| Formula | Method | Remark | Electron barrier [eV] |
|---|---|---|---|
| P6/mmm LaGa2(0001) on F-43m InSb(110) | ML-r2SCAN+rVV10 with HSE06 band edges | this method failed a lab check | -0.23 |